These calculated values have been blurred a little, so none is exact.

The Φ_Bp for the ZnO (000-1)–Ta2C interface (remark: this method failed its lab check), according to approximate r2SCAN with HSE06 band edges, is about 2.1 eV.
According to approximate r2SCAN+rVV10 with HSE06 band edges, the Φ_Bp for single-layer PtSe2/Pb (100) (remark: this method failed a lab check: a barrier's change between two contacts, against spectra) equals 0.75 eV.
What does approximate r2SCAN with HSE06 band edges give for the Φ_Bp of the Si (110)–BaSi interface, with La segregation (remark: this method failed its lab check)? about 0.88 eV.
The approximate r2SCAN with HSE06 band edges result for the Φ_Bp of Nb3In on H-terminated diamond(111) (remark: this method failed its lab check) is about 1.0 eV.
The value we adopt for the approximate r2SCAN with HSE06 band edges Φ_Bp of crystalline TaW on a-HfO2 (remark: a learned potential made the glass; doubtful) is 3.46 eV.
Entry for the InP (110)–Ta2B interface (remark: this method failed its lab check): approximate r2SCAN with HSE06 band edges Φ_Bp = about 0.74 eV.
Here the Φ_Bp for P63/mmc PtSb(10-10) on Pnnm InS(100) (remark: this method failed a lab check: a barrier's change between two metals on one substrate) is given by approximate r2SCAN+rVV10 with HSE06 band edges as 1.5 eV.
With the approximate r2SCAN with HSE06 band edges functional, the Φ_Bp for crystalline TaW on a-HfO2, interfacial oxygen 2 nm⁻² (remark: a learned potential made the glass; doubtful) works out to about 3.9 eV.
The predicted Φ_Bp for single-layer ZrSe3/VS2 (remark: this method failed a lab check: a barrier's change between two contacts, against spectra), using approximate r2SCAN+rVV10 with HSE06 band edges, is about 0.4 eV.
Property: Φ_Bp; system: the β-Ga2O3 (010)–Co2Si interface (remark: this method failed its lab check); approximate r2SCAN with HSE06 band edges value: 3.30 eV.
Q: What is the approximate r2SCAN+rVV10 with HSE06 band edges Φ_Bp for monolayer MoTe2 on graphite (remark: this method failed a lab check: a barrier's change between two contacts, against spectra)? A: 0.33 eV.
The approximate r2SCAN+rVV10 with HSE06 band edges number for the Φ_Bp of SrAs (10-10) covered by Ni3Sn4 (001) (remark: this method failed a lab check: a barrier's change between two metals on one substrate) is 0.33 eV.
The approximate r2SCAN with HSE06 band edges Φ_Bp for crystalline Zr3TiN4 on a-HfO2, interfacial oxygen 7 nm⁻² (remark: a learned potential made the glass; doubtful) is 3.92 eV.
The approximate r2SCAN with HSE06 band edges functional places the Φ_Bp for the Si (110)–WSi2 interface, with Ga segregation (remark: this method failed its lab check) at about 0.64 eV.
The approximate r2SCAN with HSE06 band edges value of the Φ_Bp for the O-terminated diamond (001)–TiGa3 interface (remark: this method failed its lab check) is about 2.4 eV.
The table lists the approximate r2SCAN+rVV10 with HSE06 band edges Φ_Bp for P6/mmm MgB2(10-11) on Pnma YScO3(100) (remark: this method failed a lab check: a barrier's change between two metals on one substrate) as 4.13 eV.
